## tetragonal TiGeO4 (space group #141)
ML-r2SCAN+U results
formation energy per atom: -2.50 eV per atom